## glassy Al0.57Hf0.29La0.14O1.136N0.339
ML-r²SCAN with HSE06's shift results
remark: a learned potential made the glass; this method failed a lab check
predicted band gap energy by the Tauc method: 4.4 eV